Machine-learning estimates, not calculations

* cubic PmPo (100)/bcc V (100) interface: ML-r2SCAN+rVV10 interfacial work of separation 2.11 J/m²
* Pm-3m MgAu(100) on I-42d CdGeAs2(110): ML-r2SCAN+rVV10 (remark: this method failed a lab check: work of separation) interfacial work of separation 1.49 J/m²
* cubic PtAl (111)/trigonal InSiTe<sub>3</sub> (0001) interface: ML-r2SCAN+rVV10 (remark: this method failed a lab check: work of separation) interfacial work of separation 1.53 J/m²
* fcc Ni (111)/bcc V (111) interface: ML-r2SCAN+rVV10 interfacial work of separation 4.94 J/m²